Machine-learning estimates, not calculations

Within surrogate HSE06, Ba substituting for Hf paired with P in place of one Hf atom in monoclinic HfO2 is found to have a binding energy associated with Ba_Hf(-2) + P_Hf(-1) → Ba_Hf–P_Hf(-3) of 0.54 eV. A complex of F on the Si site and Sc substituting for Si in 4H-SiC (space group P63mc) was studied in ML-predicted HSE06, where its binding energy when E_F lies at the conduction band's bottom equals 0.8 eV.